Ni3Ag5Bi2Se6 [Pmmm] by ML-r²SCAN+rVV10 => elastic constant C13 55 GPa
W2CaAg2O8 [P-1] by ML-r²SCAN shifted to the HSE06 gap => n∞ 2.13
BPSe4 [I222] by ML-r²SCAN+rVV10 => F_vib including zero-point energy at 100 K 40.4 meV/atom
vlodavetsite (Ca2Al(SO4)2ClF2·4H2O), at a temperature of 300 K by ML-DFT (r2SCAN) => phonon thermal diffusivity 0.74 mm²/s
InPtMg2 [R-3m] by ML-DFT (r2SCAN) => V/N 19.3 Å^3/atom
GaY2SbO7 [Cc] by ML-DFT (r2SCAN) => elastic constant C66 82.5 GPa
Hf(GaH4)4 [P-43m] by ML-r²SCAN+rVV10 => elastic constant C12 5 GPa
RbBa2Ni3F13 [P21] by ML-r²SCAN+U => elastic constant C33 82 GPa
Ca2PtCu3Sc4 [P-4m2] by ML-DFT (r2SCAN) => elastic constant C66 31.6 GPa
ZnSiAs2 [I-42d] by ML-r²SCAN+rVV10 => mh* along c 0.264 m0
ZrV5Ta2 [P-4m2] by ML-DFT (r2SCAN) => predicted band-gap energy (incl. SOC) 0.00 eV
La6H8KNO4 [C2/c] by ML-r²SCAN+rVV10 => energy offset between the first and second valence bands 0.016 eV